{"formula": "silver bismuth ditelluride", "sg": "R-3m, No. 166", "case": "point defect Sr_Ag", "xc": "ML-HSE", "remark": "further charges may be stable", "trap level Et − Ev (+/0) [eV]": 0.52}
{"formula": "PtAs2", "sg": "Pa-3", "case": "interstitial H", "xc": "ML-r²SCAN with HSE06 band edges", "remark": "further charges may be stable", "trap level Et − Ev (+/0) [eV]": 0.60}